Surrogate-model predictions

ML-estimated HSE06 gives a Mo substitutional on Y paired with an As substitutional on O (MoY–AsO) in cubic Y₂O₃ in #206 a binding energy E_b ((As(O)–Mo(Y))••••• formed from As(O)•• + Mo(Y)•••, isolated defects minus complex) of -0.4 eV.
estimated HSE06 predicts that a Sb substitutional on Si paired with a Ge substitutional on Si (SbSi–GeSi) in 3C-SiC has a binding energy E_b (neutral pair from neutral constituents, isolated defects minus complex) of -0.08 eV.
surrogate HSE06 predicts that an interstitial Be atom paired with a Sn substitutional on Al (Beᵢ–Sn(Al)) in corundum (Al₂O₃) has a binding energy E_b (neutral pair from neutral constituents, isolated defects minus complex) of 1.58 eV.
ML-HSE06 gives Re on Ga's site next to interstitial vanadium (V, which isn't a vacancy) in wurtzite GaN in P63mc a binding energy E_b ((Re(Ga)–vanadiumᵢ)•• formed from Re(Ga)• + vanadiumᵢ•, isolated defects minus complex) of 0.69 eV.
ML-estimated HSE06 predicts that interstitial N next to interstitial Si in diamond cubic Si in Fd-3m has a binding energy E_b ((Nᵢ–Siᵢ)′ formed from Nᵢ′ + Siᵢ×, isolated defects minus complex) of 2.8 eV.
ML-estimated HSE06 gives a substitutional Zr atom paired with a substitutional Mg atom (ZrC–MgC) in C in #227 a binding energy E_b (Fermi level in the middle of the gap, isolated defects minus complex) of 4.57 eV.
ML-HSE06 gives Fe on Zr's site next to K on Zr's site in monoclinic ZrO2 in P21/c a binding energy E_b ((Fe(Zr)–K(Zr))• formed from Fe(Zr)× + K(Zr)•, isolated defects minus complex) of 0.99 eV.
estimated HSE06 predicts that a S substitutional on O paired with a Ni substitutional on In (SO–NiIn) in bixbyite In₂O₃ has a binding energy E_b ((Ni(In)–S(O))′ formed from Ni(In)′ + S(O)×, isolated defects minus complex) of 0.69 eV.